Learned estimates of DFT results for possibly hypothetical materials (not simulated directly).

Within ML-r2SCAN meta-GGA, the (101) surface of barium palladium antimonide BaPd2Sb2 in P4/nmm is found to have a half the trace of the surface stress tensor (tensile positive) of 0.88 N/m.
Within ML-r2SCAN meta-GGA, the (201) surface of magnesium scandium sulfide MgSc2S4 in Pbam is found to have a half the trace of the surface stress tensor (tensile positive) of 0.77 N/m.
Within ML-r2SCAN meta-GGA, the (010) surface of niobium chromium oxide NbCrO4 in P2/c is found to have a half the trace of the surface stress tensor (tensile positive) of 1.05 N/m.
Within ML-r2SCAN meta-GGA, the (103) surface of Ta2W in I4/mmm is found to have a half the trace of the surface stress tensor (tensile positive) of 3.71 N/m.
Within ML-r2SCAN meta-GGA, the (201) surface of BaCu6Si2 in P4/mmm is found to have a half the trace of the surface stress tensor (tensile positive) of 0.64 N/m.
Within ML-r²SCAN+U, the (10-14) P2CaMnO6 surface in R-3 is found to have a half the trace of the surface stress tensor (tensile positive) of 1.21 N/m.
Within ML-r2SCAN meta-GGA, the (101) intermetallic Y4Ni surface in I4/m is found to have a half the trace of the surface stress tensor (tensile positive) of 0.89 N/m.
The (131) surface of Sr2CdO2Cl2 in C2/m was studied in ML-r²SCAN+U, where its half the trace of the surface stress tensor (tensile positive) equals 0.52 N/m.